Compound; Space group; Method; Result
Li3Co2N2; Pmma; ML-r²SCAN; shear elastic modulus 46 GPa
C4P2F12 (001) surface; P-1; ML-r2SCAN+rVV10; ionization potential (IP) 7.2 eV